NaGaSeS (Cc) / ML-r²SCAN / optical index n 2.13
trigonal MgZn₄Te₅ (No. 156) / ML-r²SCAN / optical index n 2.63
cubic La₂O₃ (No. 206) / ML-r2SCANh, of the electrons alone, at long wavelengths / optical index n 1.95
N4H12Cl2FeO4 (Pm) / ML-r2SCAN+rVV10 and HSE06 / optical index n 1.610
columbite-type ZrTi₂O₆ / ML-HSE06, of the electrons alone, at long wavelengths / optical index n 2.30
rhombohedral Fe₃GaO₆ (No. 148) / ML-r2SCAN, of the electrons alone, at long wavelengths / optical index n 2.47
monoclinic Zn₃AsBr₂Cl (No. 6) / ML-HSEsol, of the electrons alone, at long wavelengths / optical index n 2.09
orthorhombic Sr₂La₂O₅ (No. 46) / ML-r²SCAN / optical index n 1.94
orthorhombic Na₂CaCl₄ (No. 55) / ML-HSE / optical index n 1.592
LiAlSi2O6 (C2/c) / ML-r2SCAN+U and HSE06 / optical index n 1.638
cubic DyEr₂FeTe₄S₄O₁₄ (No. 195) / ML-HSE06, on the structure from r2SCAN+U, of the electrons alone, at long wavelengths / optical index n 2.01
triclinic Sr₃Ge₃B₆TeSe₁₈S (No. 1) / ML-r²SCAN / optical index n 2.67
hexagonal Co₃(BiO₃)₂ (No. 194) / ML-r2SCAN+U and HSE06 / optical index n 2.31
orthorhombic NdCuO₃ (No. 62) / ML-r2SCAN+U and HSE06 / optical index n 2.68
monoclinic K₄Al₂O₅ (No. 14) / ML-HSE / optical index n 1.570
tetragonal Pr₂Fe₂O₃S₂ (No. 139) / ML-r2SCAN and HSE06 / optical index n 2.35
monoclinic Mg₂BP₂Br (No. 15) / ML-HSE / optical index n 2.34
triclinic SbGeF₅ (No. 1) / ML-r²SCAN / optical index n 1.665
monoclinic Sr₃La₄O₉ (No. 8) / ML-HSE / optical index n 1.94
orthorhombic Ca₃CdO₄ (No. 65) / ML-HSE / optical index n 1.91
tetragonal GdYV₂O₈ (No. 119) / ML-r²SCAN / optical index n 1.99
orthorhombic InAlTiO₅ (No. 36) / ML-HSE / optical index n 1.97
tetragonal ZrMnSn₂O₆ (No. 105) / ML-r2SCAN+U and HSE06 / optical index n 2.18
monoclinic Ca₂YWO₆ (No. 14) / ML-HSE / optical index n 2.07